Machine-learning estimates, not calculations

[ML-HSE06] 4H-silicon carbide in P63mc, hexagonal, pair made of a Si vacancy and Si on the C site (V_{Si}–Si_{C}): binding energy Eb (positive means attraction) for Fermi level at the conduction band minimum = 2.04 eV
[estimated HSE06] diamond cubic Si in Fd-3m, Ag on Si's site next to Ag on Si's site: binding energy Eb (positive means attraction) for (Ag_{Si}-Ag_{Si})^{2-} formed from Ag_{Si}^{-} + Ag_{Si}^{-} = 1.55 eV
[surrogate HSE06] corundum (alumina), pair made of Sn substituting for Al and P substituting for O (Sn_{Al}–P_{O}): binding energy Eb (positive means attraction) for (P_{O}-Sn_{Al})^{+} formed from P_{O}^{0} + Sn_{Al}^{+} = 0.67 eV
[ML-estimated HSE06] wurtzite aluminum nitride in P63mc, hexagonal, pair made of Mg substituting for Al and Cl substituting for N (Mg_{Al}–Cl_{N}): binding energy Eb (positive means attraction) for Fermi level at the valence band maximum = 0.87 eV
[ML-predicted HSE06] monoclinic HfO2 in P21/c, B on Hf's site next to interstitial Cr: binding energy Eb (positive means attraction) for (B_{Hf}-Cr_{i})^{2+} formed from B_{Hf}^{-} + Cr_{i}^{3+} = 2.59 eV
[ML-HSE06] wurtzite gallium nitride in P63mc, hexagonal, pair made of a Ga vacancy and W substituting for Ga (V_{Ga}–W_{Ga}): binding energy Eb (positive means attraction) for (W_{Ga}-V_{Ga})^{+} formed from W_{Ga}^{2+} + V_{Ga}^{-} = 2.87 eV